formula & theory & remark & electron injection barrier [eV] \\
\hline
palladium (111)/RbLaO2 (0001) & ML-r2SCAN+rVV10 with HSE06 band edges & this method failed a lab check & 4.14 \\
R-3m Ti5Al2C3(0001) on P-3m1 CaMg2Sb2(0001) & ML-r2SCAN+rVV10 with HSE06 band edges & this method failed a lab check & 0.09 \\
I41md NbAs(001) on F-43m InAs(111)A & ML-r2SCAN+rVV10 with HSE06 band edges & this method failed a lab check & -0.13 \\
Pnnm NiSb2(010) on Cmcm Sr2Ta2O7(010) & ML-r2SCAN+rVV10 with HSE06 band edges & this method failed a lab check & 1.21 \\